{"formula": "PtZn3", "sg": "#59", "case": "neutral Pt vacancy, Pt-rich chemical potentials", "xc": "ML-r2SCAN meta-GGA", "formation energy [eV]": 1.91}
{"formula": "SiNiBi2As4S12", "sg": "#2", "xc": "ML-r2SCAN+rVV10", "hole mass [m_e]": 2.79}
{"formula": "Na3Mg6Al(PO4)6", "sg": "#167", "xc": "ML-r2SCAN meta-GGA", "electronic permittivity": 2.57}
{"formula": "AgPS4", "sg": "#2", "xc": "ML-HSE06 hybrid DFT", "estimated band gap [eV]": 1.20}